Estimates from a network trained on simulations for possibly hypothetical materials (not first-principles results).

BaYZn3CoO7 in Cmc21
functional: ML-r²SCAN+U
remark: without LO-TO splitting
top zone-centre optical mode: 669 cm^-1

monoclinic Sr<sub>2</sub>Ca<sub>7</sub>HPtN<sub>9</sub> in #6
functional: ML-DFT (r2SCAN)
remark: without LO-TO splitting
top zone-centre optical mode: 1688 cm^-1